Note: every value here is a machine-learned estimate of the named method's result; none was calculated or measured. Some random noise has been added.

With the surrogate DFT (r2SCAN) functional, the segregation energy per atom (most stable interface position minus a position inside the semiconductor) for the Au interstitial in the interfacial region of Ga (α-gallium)/Si(110) (remark: an idealized interface) works out to -2.4 eV.
The surrogate DFT (r2SCAN) value of the segregation energy (energy change on moving the dopant from inside the semiconductor to its most stable interface site) for Te on the Si sublattice at the interface of Si(110) with an overlayer of ZrSi (FeB type) (remark: an idealized interface) is -1.7 eV.
For the dopant segregation energy (positive if the dopant prefers the semiconductor interior to every interface site) of O at an interstitial site sitting between the TaGe2 film and the Si(100) surface (remark: an idealized interface), surrogate DFT (r2SCAN) yields -0.4 eV.
Here the dopant segregation energy (best interface site relative to the semiconductor interior, negative if the interface is preferred) for an extra F atom between lattice sites in the interfacial region of W/Si(100) (remark: an idealized interface) is given by surrogate DFT (r2SCAN) as about -1.35 eV.
According to surrogate DFT (r2SCAN), the interfacial segregation energy for Sb on a host lattice site at the Rh2Ge (Co2Si type)/Si(100) interface (remark: an idealized interface) equals -0.99 eV.
According to surrogate DFT (r2SCAN), the dopant segregation energy (positive if the dopant prefers the semiconductor interior to every interface site) for a single Fe interstitial at the Pb/Si(111) interface (remark: an idealized interface) equals -0.9 eV.
For reference, the surrogate DFT (r2SCAN) interface segregation energy for one Nb atom in an interstitial position located at the Ge(110)/Hf5Si3 (Mn5Si3 type) boundary (remark: an idealized interface) is -4.2 eV.
Result for the Yb3Ge5 (AlB2 type with ordered vacancies)/Si(111) heterointerface hosting interstitial W (remark: an idealized interface), surrogate DFT (r2SCAN) level, interface segregation energy: about -0.7 eV.
According to surrogate DFT (r2SCAN), the energy of segregation (dopant at the optimal interface site minus dopant in the semiconductor) for the a-HfO1.22N0.52/SiGe(100) heterointerface hosting Mn at an interstitial site (remark: an idealized interface; a learned potential made the glass) equals -0.5 eV.
Within the surrogate DFT (r2SCAN) approximation, the interfacial segregation energy (energy at the preferred interface site, taking the semiconductor interior as zero) for H at an interstitial site at the interface between La5Si3 and Ge(111) (remark: an idealized interface) takes the value -1.2 eV.
At the surrogate DFT (r2SCAN) level, the interface segregation energy for Mg substituting for Ge at the Ge(100) face beneath a layer of Bi (remark: an idealized interface) is -1.3 eV.
Based on surrogate DFT (r2SCAN), the best-site segregation energy (interface minus semiconductor interior) for Ga on the Si sublattice placed at the TiNi3-on-Si(111) interface (remark: an idealized interface) is estimated at about -0.78 eV.
The table lists the surrogate DFT (r2SCAN) segregation energy for an extra Ta atom between lattice sites at the junction of WSi2 and SiGe(100) (remark: an idealized interface) as -2.5 eV.
The segregation energy (minimum dopant energy over interface sites minus its energy within the semiconductor) for substitutional Ge sitting between the Ti3Cu4 (relaxed from COD 1525233) film and the Si(100) surface (remark: an idealized interface), according to surrogate DFT (r2SCAN), is about -0.1 eV.
Surrogate DFT (r2SCAN) predicts the interfacial segregation energy (energy at the preferred interface site, taking the semiconductor interior as zero) for C occupying one Si site located at the Si(100)/Ta2Si (CuAl2 type) boundary (remark: an idealized interface) to be -0.9 eV.
The surrogate DFT (r2SCAN) interfacial segregation energy (energy at the preferred interface site, taking the semiconductor interior as zero) for a substitutional Be atom at the buried interface of a-La2O3-covered Si(100) (remark: an idealized interface; a learned potential made the glass) is -1.5 eV.
